These calculated values have been blurred a little, so none is exact.

The approximate HSE06 value of the metastable (+1/0) charge transition level above the VBM for a vacancy of S next to a vacancy of S in zinc-blende ZnS (F-43m) is 0.57 eV.
The approximate r2SCAN+rVV10 result for the work per unit area to rigidly separate the interface of single-layer WS₂ supported on Mo(110) is 2.2 J/m².
At the approximate r2SCAN+rVV10 with HSE06 band edges level, the Ec(InSe) - Ec(K₂Pt) for P63/mmc InSe(0001) on Fm-3m K2Pt(111) is about -1.68 eV.
For substitutional Al complexed with a lattice vacancy in Si (remark: at or just beyond a band edge in HSE06), the (-2/-3) charge transition level above the VBM at the approximate HSE06 level of theory is 1.11 eV.
The approximate r2SCAN+rVV10 with HSE06 band edges prediction for the Ec(SnSe) - Ec(MoSeS) of the 2D heterostructure SnSe/MoSeS is about 1.80 eV.
Modelling F as an interstitial at the interface of Si0.75Ge0.25 on Si(110) (1.19×10¹⁴ per cm²) (remark: the alloy is an ordered stand-in) with approximate HSE06, one finds that the segregation energy E_seg from the Si₀.₇₅Ge₀.₂₅ interior is -0.07 eV.
We consider N-site C complexed with Ga-site Sn in GaN, for which the approximate HSE06 E_bind (neutral pair from neutral constituents, isolated defects minus complex) is about 3.58 eV.
For As in place of N at the interface of In0.25Ga0.75N on GaN(0001) (2.85×10¹⁴ per cm²), the solute energy within In₀.₂₅Ga₀.₇₅N referenced to that within GaN at the approximate HSE06 level of theory is about -0.3 eV.
Within approximate r2SCAN (VASP, relaxed), the ΔΦBn for the sulfur dopant occupying germanium site 3 in atomic layer 1, adjacent to 1 Ti and 3 Si atoms, at the interface of amorphous Ti₀.₅₀(Si,Ge)0.50 on Si₀.₅Ge₀.₅ (sample 21) comes to 0.22 eV.
Within the approximate r2SCAN+rVV10 with HSE06 band edges approximation, the Ev(PbI₂) - Ev(In₂Se₃-tet) for the 2D heterostructure In2Se3-tet/PbI₂ (remark: this method failed a lab check: barrier for holes) takes the value about -1.6 eV.
The approximate r2SCAN result for the energy of the highest saddle point for an impurity jump of vacancy-assisted diffusion of substitutional S on O sites in α-quartz SiO₂ (charge state 0) (remark: At the highest saddle the closed shell isn't the lowest electronic state) is 4.39 eV.
